Machine-learning estimates, not calculations

Q: What does estimated r2SCAN+rVV10 give for Ag(111) on Si-ended Mo3Si(110) (A15 structure) (remark: this method has passed no lab check, and failed one on pairs that react)?
A: The work of separation is 2.3 J m-2.

Task: estimate the estimated r2SCAN+rVV10 result for a film of hexagonal TaSi₂(0001) on cubic PbS(110) (remark: this method failed a lab check: work of separation).
Answer: work of separation 1.4 J m-2

Q: What does estimated r2SCAN+rVV10 give for a film of Td-TaIrTe₄(001) on orthorhombic Ru₅Si₃(110)?
A: The work of separation is 1.5 J m-2.

Task: estimate the estimated r2SCAN+rVV10 result for a film of orthorhombic PtGe₂(110) on cubic Ba₂MgWO₆(110) (remark: this method failed a lab check: work of separation).
Answer: work of separation 1.5 J m-2

Q: What does estimated r2SCAN+rVV10 give for Pb(001) deposited on Sn-terminated SrSnO₃(010) (remark: this method failed a lab check: a work of adhesion's change between two substrates)?
A: The work of separation is 0.9 J m-2.

Q: What does estimated r2SCAN+rVV10 give for a film of tetragonal Sr₂Nb₅O₉(001) on fcc Al(111)?
A: The work of separation is 1.1 J m-2.

Q: What does estimated r2SCAN+rVV10 give for a film of B2 VTc(110) on orthorhombic YGe₃(021)?
A: The work of separation is 3.3 J m-2.

Task: estimate the estimated r2SCAN+rVV10 result for a film of CsCl-type NdHg(111) on cubic BP(111)A (remark: this method failed a lab check: work of separation).
Answer: work of separation 2.6 J m-2

Task: estimate the estimated r2SCAN+rVV10 result for a film of orthorhombic Mo₂C(010) on α-Cr₂O₃(011̄2) (remark: this method failed a lab check: work of separation).
Answer: work of separation 2.8 J m-2

Q: What does estimated r2SCAN+rVV10 give for a film of cubic RbCl(100) on scheelite CaWO₄(101)?
A: The work of separation is 0.5 J m-2.

Q: What does estimated r2SCAN+rVV10 give for a film of tetragonal CuAu(101) on hexagonal Ru₇B₃(0001)?
A: The work of separation is 3.5 J m-2.

Q: What does estimated r2SCAN+rVV10 give for a film of cubic Nb₃Al₂C(100) on cubic SrO(100) (remark: this method failed a lab check: work of separation)?
A: The work of separation is 1.6 J m-2.

Task: estimate the estimated r2SCAN+rVV10 result for a film of tetragonal Nb₃Si(100) on B2 HoMg(100).
Answer: work of separation 3.2 J m-2

Task: estimate the estimated r2SCAN+rVV10 result for a film of cubic Si(100) on tetragonal KN₃(001).
Answer: work of separation 0.9 J m-2

Q: What does estimated r2SCAN+rVV10 give for P63/mmc Ta2GaC(0001) on I4/mmm Hf3Te2(001)?
A: The work of separation is 1.7 J m-2.

Task: estimate the estimated r2SCAN+rVV10 result for a film of tetragonal Hf₅Te₄(110) on bcc W(111).
Answer: work of separation 2.1 J m-2